Estimated by a model fitted to DFT

At the estimated hybrid DFT (HSE06) level, Be on Hf's site next to W on Hf's site in monoclinic HfO2 in P21/c shows a binding energy (positive if they attract) (Fermi level at the host's own trapped hole's level) of -0.2 eV.